Surrogate-model predictions

[ML-predicted r2SCAN+rVV10] Bi (0001) on C49-structured TiSi2 (001) (remark: this method has passed no lab check, and failed one on pairs that react): W_sep = 0.76 J m-2
[ML-predicted r2SCAN+rVV10] pyrite-type PdSb2 (100)/3C-Ag (100): W_sep = 1.54 J m-2
[ML-predicted r2SCAN+rVV10] rhombohedral CdCl2 (0001)/orthorhombic Ag3AsS4 (010): W_sep = 0.23 J m-2
[ML-predicted r2SCAN+rVV10] anti-ThCr2Si2-type Gd2BiO2 (001)/orthorhombic antiperovskite Ba3GeO (010) (remark: this method failed a lab check: work of separation): W_sep = 1.2 J m-2
[ML-predicted r2SCAN+rVV10] R-3m KSmS2(10-14) on I4/mmm Nd2O2Te(103): W_sep = 0.93 J m-2
[ML-predicted r2SCAN+rVV10] full-Heusler Co2FeAl (110)/L12 Ni3Si (110): W_sep = 4.34 J m-2
[ML-predicted r2SCAN+rVV10] FeSi-type PdGa (110)/cubic Nb3Al2C (110): W_sep = 3.52 J m-2
[ML-predicted r2SCAN+rVV10] cubic TiPtSn (100)/trigonal ZrS2 (0001): W_sep = 0.93 J m-2